Estimates from a network trained on simulations for known or invented materials.

In0.0625Ga0.9375As/Al0.125Ga0.875As on GaP(001) by ML-HSE06 + spin-orbit coupling (remark: this method failed a lab check) → electron barrier from In₀.₀₆₂₅Ga₀.₉₃₇₅As into Al₀.₁₂₅Ga₀.₈₇₅As 0.1 eV